Estimates, from a fitted model

# ML-estimated band gap energy [eV]; ML-estimated mean atomic volume [Å³ per atom]; ML-estimated coefficient of thermal conductivity [W/(m K)]; ML-estimated melting point [K]
In$_{0.08}$Lu$_{1.92}$O$_3$ is 5.6 14.0 7.7 2618
CsLu$_9$(Cd$_2$Se$_9$)$_2$ is 1.9 28 1.7 1714
ErCr0.5BiMo1.5O9 is 2.4 14.2 1.5 1317
Re3Li2OF12 is 2.1 12.3 1.7 863
ordered Mg$_{0.25}$Cd$_{0.75}$S is 3.0 24 5.2 1581
LaInTe$_{0.99}$Se$_{0.01}$O$_6$ is 4.1 14.2 5.0 1940
CdGeGaN$_3$ is 2.5 12.6 14 1619
InFeSe (P2$_1$/c, no. 14) is 0.53 20 1.9 1011
KFe(IO$_3$)$_4$ is 2.5 15.4 1.5 768
K$_4$Hg(SiSe$_3$)$_2$ is 2.5 30 0.49 913
KV$_4$O$_{12}$ is 1.8 13.6 2.1 872
K$_{2.82}$Na$_{0.18}$GaAs$_2$ is 1.1 31 0.9 950
Ge$_{0.33}$Sn$_{0.67}$Bi$_2$Te$_4$ is 0.19 32 0.64 826
AlAg0.15Cu0.85Se2 is 2.6 22 1.7 1346
Li$_3$Nd$_6$Ta$_7$O$_{28}$ is 4.3 12.8 1.3 1897
K$_2$LiDyCl$_6$ is 6.8 27 0.9 929
In$_2$PN$_3$ is 1.9 13.9 12 1393
Fe2W0.1C7S1.9O7 is 3.0 17.1 4.8 748
I-4 CdIn1.5Sc0.5S4 is 2.2 23 1.8 1379
KCrSe0.5S1.5 is 1.7 21 2.3 1396
Rb$_{1.9}$Cs$_{0.1}$ZrCl$_6$ is 4.5 30 0.78 1011
HoLu9TaCl3O28 is 5.1 12.8 2.1 1748
Ti$_2$NiS$_{1.2}$N$_2$O$_{0.8}$ is 0.9 12.4 4.9 1679
InSnPSe is 0.65 26 3.5 1000